# Properties predicted by machine learning for possibly hypothetical materials (not calculations)

At the ML-r2SCAN meta-GGA level, Sc3Os2Pt4 (C2/m) shows an interband contribution to ε2 at 2 eV of 25.3.
According to ML-r2SCAN+rVV10 shifted to the HSE06 gap, La2IBr5 (Pm) has a birefringence at 589 nm of 0.065.
According to ML-r2SCAN meta-GGA, cubic RhPS (P213, no. 198) has a binding energy E_pol of a hole polaron of 5.3 meV.
At the ML-r2SCAN meta-GGA level, monoclinic MnNiBa5 (C2/c, no. 15) shows a density of states at the Fermi energy of 0.73 per eV per atom.
According to ML-r2SCAN meta-GGA, tetragonal Al4Cu (I4/mmm, no. 139) has a bandwidth of hyperbolic dispersion of 0.000 eV.
According to ML-r2SCAN with spin–orbit coupling, rhombohedral HfNiF6 (R-3, no. 148) has a conduction band spin-splitting energy of 0.0 meV.
At the ML-r2SCAN meta-GGA level, the tetragonal Al3AgAs2Te2 (114) surface (P-4m2, no. 115) shows an estimated Eg,surf of 0.89 eV.
According to ML-r2SCAN+U, the monoclinic W3MoHfS6O3 (11-1) surface (P2, no. 3) (from the bulk band edges) has a CBM depth below vacuum of 4.10 eV.